Predictions of a model fitted to DFT for possibly hypothetical materials (not calculations):

Calculations on N on S's site in Cu3NbSe2S2 [Cmm2] with ML-DD-RSH-CAM (remark: further charges may be stable) yield an ε(0/1-) − Ev of 1.2 eV.
Calculations on a carbon dopant on an oxygen site in VMgBiO₅ [P2₁/c, no. 14] with ML-r²SCAN with HSE06 band edges (remark: further charges may be stable) yield an ε(0/1-) − Ev of 2.9 eV.
Calculations on nickel on the tungsten site in WNiSr₂O₆ [Fm-3m, no. 225] with ML-HSE06 (remark: further charges may be stable) yield an ε(0/1-) − Ev of 1.1 eV.
Calculations on Eu on La's site in La2Ti2SiO9 [C2/m] with ML-HSE06 (remark: further charges may be stable) yield an ε(0/1-) − Ev of 3.0 eV.
With ML-HSE06, we obtain for a gold vacancy in AuLaCaSeS₂ [Cmcm, no. 63] (remark: further charges may be stable) an ε(0/1-) − Ev of 0.1 eV.
With ML-r²SCAN with HSE06 band edges, we obtain for a fluorine vacancy in SnMgF₆ [R-3, no. 148] (remark: further charges may be stable) an ε(0/1-) − Ev of 5.9 eV.
With ML-r²SCAN with HSE06 band edges, we obtain for a nitrogen dopant on an oxygen site in GeTe₂O₆ [P2₁/c, no. 14] (remark: further charges may be stable) an ε(0/1-) − Ev of 2.2 eV.
Calculations on a germanium vacancy in GeSe [Pnma, no. 62] with ML-r²SCAN+rVV10 with HSE06 band edges (remark: further charges may be stable) yield an ε(0/1-) − Ev of 0.1 eV.
With ML-r²SCAN with HSE06 band edges, we obtain for a tantalum vacancy in Ta₃AcO₉ [Pnma, no. 62] (remark: further charges may be stable) an ε(0/1-) − Ev of 1.4 eV.
With ML-HSE06, we obtain for a potassium dopant on a barium site in Ba₃Nb₂O₁₈P₄ [P-1, no. 2] (remark: further charges may be stable) an ε(0/1-) − Ev of 0.8 eV.
Calculations on a nitrogen dopant on a sulfur site in ordered In₂Se₀.₅S₂.₅ [Imma, no. 74] with ML-HSE06 (remark: further charges may be stable) yield an ε(0/1-) − Ev of 0.5 eV.
With ML-DD-RSH-CAM, we obtain for an oxygen vacancy in NPO₄ [I4₁/amd, no. 141] (remark: further charges may be stable) an ε(0/1-) − Ev of 5.2 eV.